intermetallic CeCo2Ni10Sn2 [R-3m]
functional: ML-r²SCAN
solar absorptivity of the opaque material: 34 %

barium vanadium niobium oxide Ba4VNb3O12 [Im-3m]
functional: ML-r²SCAN
solar absorptivity of the opaque material: 74 %